The selenium vacancy (VSe) in Cd4TeSe3 (space group R3m) (Δμ at the growth limit of lowest defect ΔH_f) was studied in ML-r²SCAN+rVV10 with HSE06 band edges (remark: further charges may be stable), where its defect formation energy E^f for a mid-gap Fermi level equals 1.44 eV. Within an ML model of the study of a defect (r²SCAN+rVV10, against HSE06's band edges), interstitial N in SnS (space group P213) (remark: further charges may be stable) is found to have a defect formation energy for a midgap Fermi level, minimized over the allowed atomic chemical potentials of 2.80 eV. Sn on Sb's site in Sb2Te3 (space group R-3m) (in the growth that favours it most) was studied in ML-r²SCAN+rVV10 with HSE06 band edges (remark: further charges may be stable), where its defect formation energy E^f for a mid-gap Fermi level equals -0.23 eV. Within ML-r²SCAN+rVV10 with HSE06 band edges, Ce on K's site in K2Se (space group Fm-3m) (in the growth that favours it most) (remark: further charges may be stable) is found to have a defect formation energy E^f for a mid-gap Fermi level of -0.23 eV. Within ML-r²SCAN with HSE06 band edges, a zinc interstitial (Zn(i)) in Li8ZnSe7S (space group R3m) (Δμ at the growth limit of lowest defect ΔH_f) (remark: further charges may be stable) is found to have a defect formation energy E^f for a mid-gap Fermi level of 1.74 eV. Phosphorus-site chromium (CrP) in Cd2SnSiP4 (space group I-4) was studied in an ML model of the study of a defect (r²SCAN, against HSE06's band edges) (remark: further charges may be stable), where its defect formation energy for a midgap Fermi level, minimized over the allowed atomic chemical potentials equals 2.10 eV. Within ML-r²SCAN with HSE06 band edges, the oxygen vacancy (VO) in Sr2ThSi8O20 (space group I422) (Δμ at the growth limit of lowest defect ΔH_f) (remark: further charges may be stable) is found to have a defect formation energy E^f for a mid-gap Fermi level of 1.15 eV. Gallium-site magnesium (MgGa) in Ga2O3 (space group C2/m) (Δμ at the growth limit of lowest defect ΔH_f) was studied in ML-r²SCAN with HSE06 band edges (remark: further charges may be stable), where its defect formation energy E^f for a mid-gap Fermi level equals 1.07 eV.